Estimated by a model fitted to DFT

Task: estimate the ML-predicted r2SCAN+rVV10 result for I4/mcm Mo5Si3(100) on Pm-3m SmRh(100).
Answer: work of separation W_sep 4.52 J/m²

Task: estimate the ML-predicted r2SCAN+rVV10 result for GaSb(110) grown on SiGe(110).
Answer: work of separation W_sep 1.45 J/m²

Task: estimate the ML-predicted r2SCAN+rVV10 result for V₂C(110) grown on Hf(10-10).
Answer: work of separation W_sep 4.67 J/m²

Task: estimate the ML-predicted r2SCAN+rVV10 result for Rh(110) grown on Zr₅Al₃C(10-10).
Answer: work of separation W_sep 5.11 J/m²

Task: estimate the ML-predicted r2SCAN+rVV10 result for TiB₂(10-11) grown on YIr₂(110).
Answer: work of separation W_sep 4.14 J/m²

Task: estimate the ML-predicted r2SCAN+rVV10 result for Hf₃Ge(100) grown on BaWO₄(001) (remark: this method failed a lab check: work of separation).
Answer: work of separation W_sep 1.63 J/m²

Task: estimate the ML-predicted r2SCAN+rVV10 result for Pnma Cr3C2(001) on P63mc MoN(10-10).
Answer: work of separation W_sep 5.44 J/m²

Q: What does ML-predicted r2SCAN+rVV10 give for NdSe(100) grown on Au(111)?
A: The work of separation W_sep is 1.89 J/m².

Task: estimate the ML-predicted r2SCAN+rVV10 result for Cu₃Al(021) grown on ZrTe₂(0001).
Answer: work of separation W_sep 0.8 J/m²

Q: What does ML-predicted r2SCAN+rVV10 give for Hf₅Si₃(0001) grown on Mg₂Si(111) (remark: this method failed a lab check: work of separation)?
A: The work of separation W_sep is 2.77 J/m².

Q: What does ML-predicted r2SCAN+rVV10 give for AuZn(110) grown on Cr₂AlC(10-10)?
A: The work of separation W_sep is 1.88 J/m².

Task: estimate the ML-predicted r2SCAN+rVV10 result for a RuAl(110) coating on rock salt-structured TiN(110) (remark: this method has passed no lab check, and failed one on pairs that react).
Answer: work of separation W_sep 3.66 J/m²